| Formula | Symmetry | System | Method | Remark | Result |
|---|---|---|---|---|---|
| hexagonal Rb<sub>2</sub>Nb<sub>3</sub>Al<sub>7</sub>Co<sub>7</sub>F<sub>51</sub> | No. 193 | - | ML-r²SCAN shifted to the HSE06 gap | - | refractive index at long wavelengths 1.450 |
| orthorhombic BaSr<sub>2</sub>S<sub>3</sub> | No. 71 | (010) slab | ML-r²SCAN | - | estimated gap at face 2.50 eV |
| Sr3BiN | Pm-3m | Na on Sr's site, in the growth that favours it most | ML-r²SCAN+rVV10 with HSE06 band edges | further charges may be stable | formation energy with Fermi level at valence band top (charge +1) 1.51 eV |
| Na2MnF6 | P42/mnm | - | ML-r²SCAN+U | - | magnon bandwidth 0.41 meV |
| trigonal Cs<sub>2</sub>PtF<sub>6</sub> | No. 150 | - | ML-r²SCAN | - | largest longitudinal g 39 mV m/N |
| cubic Cs<sub>3</sub>CoH<sub>6</sub> | No. 225 | - | ML-r²SCAN | - | volume 18.3 Å³ per atom |
| orthorhombic Ba<sub>2</sub>AgGe<sub>3</sub> | No. 69 | - | ML-r²SCAN+rVV10 | - | states at Fermi level with spin-orbit coupling 0.160 per eV per atom |
| Cs2UOSe3 | Immm | - | ML-r²SCAN | - | r2SCAN gap without the coupling 0.67 eV |